Formula, Space group, Method, CIELAB lightness L*
Zr3Au2Mg3, P-62m, ML-DFT-r2SCAN, 81.5
Y6Se2TeS3, C2/m, ML-DFT-r2SCAN, 77.5
ZrScY2P4, P2/m, ML-DFT-r2SCAN, 67.7
Zn9Ir2Ru, R-3m, ML-DFT-r2SCAN, 76.1
PuOTh, P4/nmm, ML-DFT-r2SCAN, 80.5
LiMnPt6, Fm-3m, ML-DFT-r2SCAN, 85.3
Ir2La4S, R-3m, ML-r2SCAN+rVV10, 61.6
SrCa2Zn2Sn2, R-3m, ML-DFT-r2SCAN, 79.4
Ga3RuEr, Pm-3m, ML-DFT-r2SCAN, 78.3
In2GePd9Au2, P2/m, ML-DFT-r2SCAN, 81.7
La6P2Ga3Se, C2/m, ML-r2SCAN+rVV10, 67.3
Mn3BeFe2Ir4, Immm, ML-DFT-r2SCAN, 81.7